La3Au4In2Ga2 in Ia-3d was studied in ML-DFT (r2SCAN), where its estimated VBM–CBM gap equals 0.00 eV.
NiMgSn2O6 in R-3 was studied in ML-r2SCAN+U, where its estimated VBM–CBM gap equals 2.66 eV.